Values estimated by a neural network for known or invented materials (not simulated directly):

ML-r2SCAN+rVV10 run on Ni(001) on top of ZrSi(210) (remark: this method failed a lab check) finished: ideal work of separation = 4.08 J m-2
ML-r2SCAN+rVV10 run on Be(0001) on CaSnO3(001) (orthorhombic perovskite structure) (remark: this method failed a lab check) finished: ideal work of separation = 2.46 J m-2
ML-r2SCAN+rVV10 run on Ru(0001) on top of Ti5Si3(10−10) (remark: this method failed a lab check) finished: ideal work of separation = 5.01 J m-2
ML-r2SCAN+rVV10 run on NiAl(110) on top of LiTaO3(10−10) (remark: this method failed a lab check) finished: ideal work of separation = 1.04 J m-2
ML-r2SCAN+rVV10 run on Pd(111) on Ta-ended TaB2(0001) (aluminium diboride structure) (remark: this method failed a lab check) finished: ideal work of separation = 5.62 J m-2
ML-r2SCAN+rVV10 run on Au(001) on top of LaGaO3(100) (remark: this method failed a lab check) finished: ideal work of separation = 0.94 J m-2
ML-r2SCAN+rVV10 run on Ir(111) on top of BaWO4(001) (remark: this method failed a lab check) finished: ideal work of separation = 0.74 J m-2
ML-r2SCAN+rVV10 run on Pb(111) on top of LiF(001) (remark: this method failed a lab check) finished: ideal work of separation = 0.25 J m-2
ML-r2SCAN+rVV10 run on CuZn(110) on top of Ti-terminated Ti2GaC(0001) (remark: this method failed a lab check) finished: ideal work of separation = 4.07 J m-2
ML-r2SCAN+rVV10 run on W(110) on top of ZrO2-terminated BaZrO3(001) (remark: this method failed a lab check) finished: ideal work of separation = 1.68 J m-2
ML-r2SCAN+rVV10 run on CuZn(110) on top of Pt2Si(101) (remark: this method failed a lab check) finished: ideal work of separation = 2.73 J m-2
ML-r2SCAN+rVV10 run on Rh(001) on top of rock salt-type TaN(001) (remark: this method failed a lab check) finished: ideal work of separation = 4.44 J m-2